Estimates for ideal, clean interfaces

1. α-Po(100)/ferroelectric orthorhombic HfO₂(100) interface: estimated r2SCAN+rVV10 (remark: this method failed a lab check: work of separation) work per unit area to separate the interface into two free surfaces 0.55 J/m²
2. tetragonal Ba₂SnO₄(001)/orthorhombic Sb₂Se₃(101) interface: estimated r2SCAN+rVV10 work per unit area to separate the interface into two free surfaces 0.26 J/m²
3. fcc Pd(110)/perovskite CaSnO₃(001) interface: estimated r2SCAN+rVV10 (remark: this method failed a lab check: work of separation) work per unit area to separate the interface into two free surfaces 1.85 J/m²
4. anti-anatase-structured Mo₂N(100)/CuZn(110) interface: estimated r2SCAN+rVV10 (remark: this method has passed no lab check, and failed one on pairs that react) reversible work per unit area to separate the interface into two free surfaces 2.79 J/m²
5. Fm-3m Cu(111) on I-42d MgGeP2(110): estimated r2SCAN+rVV10 (remark: this method failed a lab check: work of separation) work per unit area to separate the interface into two free surfaces 1.9 J/m²
6. hexagonal Sm(0001)/cubic ThN(100) interface: estimated r2SCAN+rVV10 work per unit area to separate the interface into two free surfaces 2.17 J/m²
7. B₂₇-TiB(001)/hcp Er(0001) interface: estimated r2SCAN+rVV10 work per unit area to separate the interface into two free surfaces 3.74 J/m²
8. tetragonal Mo₅Si₃(110)/oP₁₀-CrB₄(001) interface: estimated r2SCAN+rVV10 work per unit area to separate the interface into two free surfaces 4.18 J/m²
9. fluorite CaF₂(110)/orthorhombic La₃TaO₇(001) interface: estimated r2SCAN+rVV10 work per unit area to separate the interface into two free surfaces 1.71 J/m²
10. tetragonal Sn(110)/fcc Ni(100) interface: estimated r2SCAN+rVV10 work per unit area to separate the interface into two free surfaces 2.94 J/m²
11. bcc V(100)/tetragonal CuAu(101) interface: estimated r2SCAN+rVV10 work per unit area to separate the interface into two free surfaces 3.32 J/m²
12. L12 NbIr₃(110)/PuBr3-type DyCl₃(010) interface: estimated r2SCAN+rVV10 (remark: this method failed a lab check: work of separation) work per unit area to separate the interface into two free surfaces 1.05 J/m²
13. hexagonal Ho(0001)/rhombohedral RbErS₂(101̄4) interface: estimated r2SCAN+rVV10 (remark: this method failed a lab check: work of separation) work per unit area to separate the interface into two free surfaces 1.26 J/m²
14. Pm-3m Fe4N(111) on P6/mmm ThIr5(0001): estimated r2SCAN+rVV10 work per unit area to separate the interface into two free surfaces 5.78 J/m²
15. trirutile MgTa₂O₆(100)/cubic SnTe(100) interface: estimated r2SCAN+rVV10 work per unit area to separate the interface into two free surfaces 0.56 J/m²
16. P-6m2 WC(10-10) on I4/mcm Ba3TiS5(001): estimated r2SCAN+rVV10 (remark: this method failed a lab check: work of separation) work per unit area to separate the interface into two free surfaces 1.35 J/m²
17. cubic DyH₂(110)/columbite MgNb₂O₆(100) interface: estimated r2SCAN+rVV10 (remark: this method failed a lab check: work of separation) work per unit area to separate the interface into two free surfaces 1.62 J/m²
18. cubic ZrC(100)/cubic BaNbO₃(100) interface: estimated r2SCAN+rVV10 work per unit area to separate the interface into two free surfaces 1.75 J/m²
19. Pm-3m YMg(100) on Ima2 Sr2In2O5(100): estimated r2SCAN+rVV10 (remark: this method failed a lab check: work of separation) work per unit area to separate the interface into two free surfaces 4.37 J/m²
20. tetragonal CuAl₂(211)/rhombohedral Sb(0001) interface: estimated r2SCAN+rVV10 work per unit area to separate the interface into two free surfaces 0.88 J/m²
21. C15 ScNi₂(110)/cubic SiGe(110) interface: estimated r2SCAN+rVV10 (remark: this method failed a lab check: work of separation) work per unit area to separate the interface into two free surfaces 3.62 J/m²
22. SiC(112̄0) (4H type)/Cd(0001) interface: estimated r2SCAN+rVV10 (remark: this method failed its lab check) reversible work per unit area to separate the interface into two free surfaces 1.41 J/m²
23. Pnma SrRuO3(010) on Pm-3m NdCd(100): estimated r2SCAN+rVV10 work per unit area to separate the interface into two free surfaces 5.45 J/m²
24. cubic GaAs(100)/orthorhombic Pb₂OClF(010) interface: estimated r2SCAN+rVV10 work per unit area to separate the interface into two free surfaces 1.14 J/m²